Estimates, from a fitted model

Columns: ML-estimated room-temperature resistivity [microhm-centimetres]; ML-estimated formation enthalpy [eV per atom]; ML-estimated Debye temperature θ_D [K]; ML-estimated elastic modulus E [GPa]; ML-estimated volume per atom [Å³]
CrVLaO: 288 -1.37 315 117 16.42
Rh₂SnYb: 20.0 -0.79 253 139 16.99
Yb2AlPt2: 44.1 -1.09 204 114 19.83
MgRu₆Ga₆: 71 -0.35 378 215 14.17
Rh₂LaAl₉: 28.5 -0.60 430 163 17.63
ScTbSi: 119 -0.78 350 126 22.7
NdAl₁.₄₁Si₀.₅₉: 64 -0.68 381 133 21.9
In₁₆Si₆Ir₇: 113 -0.36 249 129 19.32
Zn₀.₂₅Cu₀.₇₅: 3.47 -0.09 322 123 12.29
orthorhombic RhGaHo (Pnma): 55 -0.88 230 90 18.64
CuScAs₂: 41.4 -0.76 278 98 17.01
Li3Ce2SmNb2Sb8: 124 -0.79 231 81 25.0
cubic Ta₀.₇₅Mo₀.₂₅ (Im3̄m): 14.1 -0.11 276 192 17.39
Hf₅P₃: 181 -1.24 299 207 17.83
Lu₃Cd: 58 -0.24 181 77 26.5
Ru₂SnCa: 43.1 -0.24 303 155 18.25
tetragonal Mo₂NaAs₂ (I4/mmm): 145 -0.36 242 73 19.18
Si4Ir2O: 111 -0.86 366 227 14.17
Hg₃Ti: 45.7 -0.07 149 61 19.84
Pr₃Ge₂₂C₉: 96 0.01 372 141 16.89
orthorhombic PtNdB₄ (Pbam): 60 -0.64 513 309 11.21
Fe₃P₄: 242 -0.46 633 278 12.54
orthorhombic Pt₂In₂NbY (Pmn2₁): 58 -0.72 246 150 19.60
Ca₀.₆Sc₀.₄Ni: 29.9 -0.29 312 83 18.58
Ca₁₀Ge₃Ni₇: 42.7 -0.35 290 60 23.2
hexagonal NbBaS₃ (P6₃/mmc): 279 -1.75 230 56 23.3
PtGaYb: 40.6 -1.00 197 87 19.08
IrH: 19.6 0.15 320 234 8.59
Lu3MgGe9B7: 64 -0.35 414 183 14.59
ErSiPd₃: 76 -0.94 264 148 16.24
La0.6Lu0.4As: 182 -1.62 277 111 26.3
PSr₂: 41.5 -1.00 230 45.2 33.8